Machine-learning estimates, not calculations

## P6/mmm BaAg5(0001) on Pm-3m Ni3Ge(111)
ML-predicted r2SCAN+rVV10 results
work of interfacial separation: 2.37 J m⁻²

## P-3m1 CaMg2As2 (0001) with a P6/mmm YCo5 (10-10) overlayer
ML-predicted r2SCAN+rVV10 results
remark: this method failed a lab check: work of separation
work of interfacial separation: 2.13 J m⁻²

## F-43m Li2AgSb (110) with a R-3m RbTmS2 (10-11) overlayer
ML-predicted r2SCAN+rVV10 results
work of interfacial separation: 0.7 J m⁻²

## Fm-3m SnTe (110) with a P4/mmm CoPt (100) overlayer
ML-predicted r2SCAN+rVV10 results
remark: this method failed a lab check: work of separation
work of interfacial separation: 2.17 J m⁻²

## Fm-3m Au(100) on P21/c MoO2(10-1)
ML-predicted r2SCAN+rVV10 results
work of interfacial separation: 0.71 J m⁻²

## Fm-3m Co2MnGa(100) on I4/mcm Mo2B(001)
ML-predicted r2SCAN+rVV10 results
work of interfacial separation: 5.98 J m⁻²

## I4/mcm Mo5Si3 (110) with a P6/mmm FeSn (10-10) overlayer
ML-predicted r2SCAN+rVV10 results
work of interfacial separation: 2.84 J m⁻²

## P-3m1 ZrSe2 (0001) with a Pnnm InS (010) overlayer
ML-predicted r2SCAN+rVV10 results
work of interfacial separation: 0.22 J m⁻²

## I-42d MgSiAs2(001) on F-43m BeTe(100)
ML-predicted r2SCAN+rVV10 results
work of interfacial separation: 1.56 J m⁻²

## Fm-3m PtIn2 (111) with a R-3m Pt2Te3 (0001) overlayer
ML-predicted r2SCAN+rVV10 results
work of interfacial separation: 0.68 J m⁻²

## I-42d SiO2 (001) with a P3121 GaAsO4 (01-12) overlayer
ML-predicted r2SCAN+rVV10 results
work of interfacial separation: 2.54 J m⁻²

## Fm-3m Cu (110) with a P63/mmc Mg (10-10) overlayer
ML-predicted r2SCAN+rVV10 results
work of interfacial separation: 2.29 J m⁻²

## I-42d CuAlS2 (101) with a P63/mmc MoTe2 (0001) overlayer
ML-predicted r2SCAN+rVV10 results
work of interfacial separation: 0.28 J m⁻²

## Pmc21 AlInN2 (010) [wurtzite (10-10)] with a P-3m1 CaMg2N2 (10-11) overlayer
ML-predicted r2SCAN+rVV10 results
work of interfacial separation: 1.31 J m⁻²

## R-3m Y2C (0001) with a P42/mnm MoO2 (101) overlayer
ML-predicted r2SCAN+rVV10 results
work of interfacial separation: 3.4 J m⁻²

## Cmcm TaB (111) with a Cmcm TiSi2 (010) overlayer
ML-predicted r2SCAN+rVV10 results
work of interfacial separation: 4.51 J m⁻²

## P42/mnm SnO2(110) on P42/mnm FeF2(001)
ML-predicted r2SCAN+rVV10 results
work of interfacial separation: 1.78 J m⁻²

## P6/mmm TaB2(0001) on P-6m2 MoP(10-10)
ML-predicted r2SCAN+rVV10 results
work of interfacial separation: 4.57 J m⁻²

## Cmcm CaSO4 (001) with a Pnma TiSi (001) overlayer
ML-predicted r2SCAN+rVV10 results
remark: this method failed a lab check: work of separation
work of interfacial separation: 0.49 J m⁻²

## Fm-3m YB12(110) on Fm-3m Au(100)
ML-predicted r2SCAN+rVV10 results
work of interfacial separation: 2.75 J m⁻²

## P63/mmc Zn (10-10) with a P63/mmc VP (10-10) overlayer
ML-predicted r2SCAN+rVV10 results
work of interfacial separation: 1.69 J m⁻²

## F-43m AlSb (110) with a Fd-3m YNi2 (110) overlayer
ML-predicted r2SCAN+rVV10 results
remark: this method failed a lab check: work of separation
work of interfacial separation: 2.57 J m⁻²

## P63/mmc GaS (0001) with a Pm-3m TmMg (110) overlayer
ML-predicted r2SCAN+rVV10 results
remark: this method failed a lab check: work of separation
work of interfacial separation: 1.22 J m⁻²

## Pnma Sr2Si (010) with a Pnnm CaCl2 (100) overlayer
ML-predicted r2SCAN+rVV10 results
work of interfacial separation: 0.59 J m⁻²

## Pm-3m LiTl (100) with a Fm-3m Ir (110) overlayer
ML-predicted r2SCAN+rVV10 results
work of interfacial separation: 3.27 J m⁻²

## Zn (0001) coating on CuAl2-structured Ta2B (101)
ML-predicted r2SCAN+rVV10 results
remark: this method has passed no lab check, and failed one on pairs that react
work of separation (WoS): 3.23 J m⁻²

## I-42d SiO2 (101) with a P4/mbm Mo3B2 (110) overlayer
ML-predicted r2SCAN+rVV10 results
remark: this method failed a lab check: work of separation
work of interfacial separation: 2.83 J m⁻²

## Fm-3m Cu(111) on Pnnm PtGe2(010)
ML-predicted r2SCAN+rVV10 results
work of interfacial separation: 2.43 J m⁻²

## Pnma ZrPtGe(001) on Fd-3m Ge(111)
ML-predicted r2SCAN+rVV10 results
remark: this method failed a lab check: work of separation
work of interfacial separation: 2.48 J m⁻²

## P-3m1 MgI2 (0001) with a Pnma CuSbS2 (001) overlayer
ML-predicted r2SCAN+rVV10 results
work of interfacial separation: 0.23 J m⁻²

## Im-3m Fe(110) on Imma BaAg2(112)
ML-predicted r2SCAN+rVV10 results
work of interfacial separation: 2.1 J m⁻²

## P-31m Ta2N(11-2-1) on I4/mmm WSi2(101)
ML-predicted r2SCAN+rVV10 results
work of interfacial separation: 3.56 J m⁻²